According to ML-r2SCAN, Ti2Mn8Ga7Cu7Pd8 (R3m) has an estimated bandgap energy of 0.00 eV.
At the ML-PBEsol level, Ni3Pt5Tb2 (Ibam) shows an intrinsic resistivity at 300 K of 50 μΩ-cm.
At the ML-r2SCAN+rVV10 level, TaSi2(10−11) with a TiAl(101) overlayer (remark: this method failed a lab check) shows an ideal work of separation of 3.44 J/m2.
At the ML-r2SCAN with hybrid band edges level, amorphous Hf0.5Y0.5O1.07N0.46/Si (remark: a learned potential made the glass; this method failed a lab check) shows an electron barrier height of 1.22 eV.
At the ML-r2SCAN level, crystalline Ir3Sc on amorphous HfO2 with 7 O/nm² between them (remark: a learned potential made the glass; this method failed a lab check) shows an effective workfunction Φ_eff of 5.01 eV.
According to ML-r2SCAN+rVV10 with HSE06 band edges, Pm-3m ScPd3(110) on Pnma LaLuO3(100) (remark: this method failed a lab check) has a barrier height Φ_Bn of 3.11 eV.
According to ML-r2SCAN, Sr7La2N2F14 (Pm-3m) has an effective mass of electrons of 0.68 m₀.
According to ML-r2SCAN, ScRh on O-terminated diamond(110) has a specific interfacial energy of -3.33 J/m2.